Estimates, from a fitted model

ML-estimated ionisation energy [eV]:
SmPdSO: 5.39
GdCuNO: 4.26
Li$_2$CsBSe$_3$ (space group Pnma): 5.15
Ba3MnCd4Sb2P4: 3.85
Al$_3$Sb$_2$As$_5$: 5.23
InPC$_3$I$_3$F$_9$: 7.31
NbRb$_7$P$_4$: 2.30
CsK2P: 1.74